Estimates, from a fitted model

# ML-estimated thermal conductivity [W/m·K]
Ca₄Mn₂As₅ | 2.18
Rb₄Zr₅O₁₂ | 3.36
IrSn₃ | 9.1
Li6Si2Se7 | 1.81
CoSeCl | 3.75
Ru₂Sn₄Zr | 6.2
SrNiH₆O₅ | 2.10
KNi₄As₃O₁₂ | 3.96
CeMo₄Sb₁₂ | 2.13
NbPtSn (F4̄3m) | 5.7
Y₃Bi₅O₁₂ | 1.80
Gd₄In₂O₉ | 5.0
KBr₄Cl₃ | 0.73
Sr4Mn2SO9 | 1.85
Fe₄Zr₃S₁₀ | 2.33
Ag₂O₉Si₄ | 2.59
ZrCoP | 9.6
Ga₅P₃SO₂ (Pmm2) | 4.34
SiCSb | 18.4
Li2Mn0.04Zr0.96WO6 | 3.43
RbPrTe₂ | 1.53
WCoSb | 7.9
CuBiBr₂O (Cmcm) | 0.63
SnSrO₂ (Pnma) | 2.56